Estimated by a model fitted to DFT

## monoclinic hafnium oxide (space group P21/c), substitutional Na impurity at the Hf site adjacent to vanadium at an interstitial site
ML-HSE results
Eb (neutral defects, > 0 is attractive): 8.81 eV